P4/nmm BiOI(001) grown on F-43m GaAs(110)
functional: ML-r²SCAN+rVV10 with HSE06 band edges
barrier height for holes going from the film to the substrate: -1.87 eV

KNiBr3 in P6_3/mmc, no. 194
functional: ML-r²SCAN+U+rVV10
electron band mass: 6.9 m_e

Pd3Zn7 in C2/m, no. 12, point defect Vac(Pd)⁰, in the palladium-rich limit
functional: ML-DFT-r2SCAN
ΔEf: 1.49 eV

Mo(110) deposited on FeB-type TiSi(001)
functional: ML-r²SCAN+rVV10
remark: this method failed a lab check
reversible work per unit area to separate the interface into two free surfaces: 4.13 J/m²

LaTiTaO6 in P-31m, no. 162
functional: ML-r²SCAN, quasi-harmonic to first order
αV/3 at 300 K (r2SCAN): 6.1 ×10⁻⁶ K⁻¹

SmCo9Si2 in P-1, no. 2, (010) surface plane
functional: ML-DFT-r2SCAN
work function Φ: 4.01 eV

CsMgIn2As3O12 in C2/c, no. 15, (20-1) surface plane
functional: ML-DFT-PBEsol
surface energy γ: 0.58 J/m²

Ge2MoO4 in Fddd, no. 70, (001) surface plane, from the bulk band edges
functional: ML-DFT-r2SCAN
ionisation energy: 5.31 eV

Rb6SnH4PbN2O6 in P-1, at 300 K
functional: ML-DFT-r2SCAN
lattice contribution to thermal conductivity in the isotopically pure limit: 0.66 W m⁻¹ K⁻¹

Hf4ZrCu12Sb2 in Pnma, no. 62
functional: ML-DFT-r2SCAN
free-carrier plasma frequency: 2.19 eV

R-3c TeO3(10-11) on P63/mmc MoSe2(0001)
functional: ML-r²SCAN+rVV10 with HSE06 band edges
barrier height for holes going from the film to the substrate: -2.72 eV

NiRu3Zn2 in Cmmm, no. 65
functional: ML-DFT-PBEsol
estimated Eg: 0.00 eV

a-SiO2/a-HfO2 (oxide layer: 50% Gd + 50% Ta)
functional: ML-DFT-r2SCAN
remark: a learned potential made the glass; this method failed a lab check; the HfO2 is largely crystalline
threshold voltage shift: -0.209 V

Y2ZrTiO7 in P4_1, no. 76, (100) surface plane
functional: ML-DFT-r2SCAN
surface energy γ: 1.36 J/m²

Cr(110) deposited on matlockite-type LaOCl(001)
functional: ML-r²SCAN+rVV10 with HSE06 band edges
electron Schottky barrier: 1.39 eV

iridium in aluminum at 500 K
functional: ML-DFT-r2SCAN
Gibbs free energy of grain boundary segregation: -0.63 eV

Na3Tm2InSe6 in C2/m, Mg on Na's site
functional: ML-DFT-HSE06
remark: further charges may be stable; 4f levels left out
(0/+) level relative to the valence band maximum: 2.15 eV

LuGa3O6 in I4_1/acd, no. 142, (001) surface plane
functional: ML-DFT-r2SCAN
ionisation energy: 6.63 eV

Ti2TaO2N3 in Cmcm, no. 63, point defect Au(Ti)
functional: an ML model of the study of a defect (r²SCAN, against HSE06's band edges)
remark: further charges may be stable
mid-gap defect formation energy in the most favourable chemical-potential limit: 4.74 eV

P6_3mc CdSe(11-20) grown on R-3c InBO3(10-11), fit 2
functional: ML-r²SCAN+rVV10 with HSE06 band edges
barrier height for holes going from the film to the substrate: 2.08 eV

Cu2ZnSiSe2S2 in Fmm2, no. 42
functional: ML-DFT-HSE06
ε_inf: 6.60

hafnium tetrafluoride in I4/mmm, no. 139
functional: ML-r²SCAN and HSE06
static k value: 11.5

Bi4HgSe7 in P-3m1, no. 164
functional: ML-r²SCAN+rVV10
effective mass of holes: 0.59 m_e

Li5AlTe4 in Pmmn, no. 59
functional: ML-r²SCAN+rVV10
lattice contribution to the thermal conductivity at 300 K (directional average, single isotope per element, r2SCAN + BTE): 1.95 W m⁻¹ K⁻¹